crystal  space group  case  method  work function [eV]
SrPtZn2Ge  Imm2  (130) surface  ML-r²SCAN  3.56